# Machine-learning estimates for real and hypothetical materials (not simulated directly)

* CrNi4Zn3 in P4/mmm, tetragonal: ML-DFT (r2SCAN) intraband plasma frequency 3.2 eV
* Ti3Mo2Ga in Cmmm, orthorhombic: ML-DFT (r2SCAN) intraband plasma frequency 4.0 eV
* ZrFe2Pt in P4/mmm, tetragonal: ML-DFT (r2SCAN) intraband plasma frequency 4.5 eV
* LaSc7Mn12Ir4 in Cm, monoclinic: ML-DFT (r2SCAN) intraband plasma frequency 1.4 eV
* AsP2O6 in Cmcm, orthorhombic: ML-DFT (r2SCAN) intraband plasma frequency 1.7 eV
* Nb3CrGa2C2 in P3m1: ML-DFT (r2SCAN) intraband plasma frequency 3.1 eV
* Hf5Zn2Cu2Ru7 in P31m, trigonal: ML-DFT (r2SCAN) intraband plasma frequency 2.9 eV
* Ti3Pd2Al3 in P-62m, hexagonal: ML-DFT (r2SCAN) intraband plasma frequency 2.9 eV
* PdCu6Sn in P-6m2, hexagonal: ML-DFT (r2SCAN) intraband plasma frequency 5.9 eV
* Hf3W2Si3 in Cmcm, orthorhombic: ML-DFT (r2SCAN) intraband plasma frequency 2.9 eV
* MgZr2Ni9 in P-4m2, tetragonal: ML-DFT (r2SCAN) intraband plasma frequency 2.9 eV
* Na3HgBi in P21/m, monoclinic: ML-r²SCAN+rVV10 intraband plasma frequency 1.2 eV